To the reader: each result here is what a machine-learned model estimates the named functional would give, not a calculation or measurement. Some random noise has been added.

Applied to a pair made of tin substituting for germanium and manganese in an interstitial position in zinc-blende SiGe (F-43m, an ordered alloy), surrogate HSE06 hybrid DFT gives the pairing energy (energy released on pairing) for neutral defects as 0.5 eV.
Estimated binding energy (positive if they attract) (between neutral defects) for interstitial Ru next to interstitial Zr in diamond-cubic Ge (Fd-3m) (surrogate HSE06 hybrid DFT): 1.7 eV.
Estimated binding energy (positive if they attract) (between neutral defects) for Na on Si's site next to O on Si's site in diamond cubic Si (Fd-3m) (surrogate HSE06 hybrid DFT): 3.6 eV.
Entry for a vacancy with two Al on neighbouring lattice sites in Ge (germanium) after capturing Cl at an interstitial site: surrogate HSE06 hybrid DFT trapping energy (energy released when the neutral cluster binds one more neutral interstitial) = about 3.8 eV.
Next is a complex of substitutional P and the N interstitial (P$_\text{Ge}$–N$_\text{i}$) in Ge, where surrogate HSE06 hybrid DFT puts the association energy (positive means attraction) for neutral pair from neutral constituents at 1.4 eV.
In the case of a single Ta interstitial attached to the vacancy-centred CV cluster in diamond-cubic Ge (Fd-3m, No. 227), the attachment energy (one extra neutral interstitial joining a neutral cluster, positive if bound) from surrogate HSE06 hybrid DFT is 4.9 eV.
Note on As on Si's site next to Fe on Si's site in diamond cubic Si (Fd-3m): association energy (neutral defects, energy released on pairing) with surrogate HSE06 hybrid DFT is 1.5 eV.
Method: surrogate HSE06 hybrid DFT; property: Eb (energy released on pairing) for neutral pair from neutral constituents; structure: the Li_i–W_Ge center in zincblende Si0.5Ge0.5 (#216, ordered alloy); value: 1.5 eV.
With the surrogate HSE06 hybrid DFT functional, the binding energy (positive if they attract) (between neutral defects) for a palladium atom occupying a germanium lattice site adjacent to hydrogen at an interstitial site in zinc-blende GeSi (F-43m, alloy with ordered site occupancy) works out to 1.73 eV.
Here the binding energy (positive if they attract) (between neutral defects) for the Fe_Si–Sn_Si center in Si-I is given by surrogate HSE06 hybrid DFT as about 0.3 eV.
Note on a B–Ru defect pair (Bᵢ–Ruᵢ) in zinc-blende SiGe (ordered alloy structure): binding energy (positive if they attract) (between neutral defects) with surrogate HSE06 hybrid DFT is about 1.8 eV.
The surrogate HSE06 hybrid DFT functional places the interstitial-to-cluster binding energy for one Ru atom in an interstitial position bound to a vacancy whose nearest neighbours include four Mg in α-Ge (remark: all defects neutral) at 2.8 eV.
Based on surrogate HSE06 hybrid DFT, the Eb (energy released on pairing) for neutral defects for manganese in an interstitial position paired with a substitutional nitrogen impurity at the germanium site (Mn(i)–N(Ge)) in zinc-blende Si0.5Ge0.5 (ordered alloy) is estimated at 2.2 eV.
At the surrogate HSE06 hybrid DFT level, the binding energy (positive if they attract) (between neutral defects) for the fluorine-lithium pair (F_i–Li_i) in zincblende SiGe (ordered alloy) is about 1.04 eV.
Going by surrogate HSE06 hybrid DFT, the binding energy (positive if they attract) (between neutral defects) for Hf on Si's site next to Pd on Ge's site in zinc-blende SiGe (F-43m, an ordered alloy) should be 1.47 eV.
Using surrogate HSE06 hybrid DFT, we find that the pairing energy (neutral defects, positive means attraction) for a Fe_Si-Y_Si pair in zinc-blende SiGe (chemically ordered alloy) is 1.26 eV.
The surrogate HSE06 hybrid DFT value of the binding energy (positive if they attract) (between neutral defects) for Zr on Ge's site next to interstitial Hf in diamond-cubic Ge (Fd-3m) is 2.0 eV.
Using surrogate HSE06 hybrid DFT, we find that the pair binding energy for neutral pair from neutral constituents (positive = bound) for the complex formed by C incorporated on the Ge sublattice and S incorporated on the Ge sublattice in zincblende Si0.5Ge0.5 (chemically ordered alloy) is 0.6 eV.
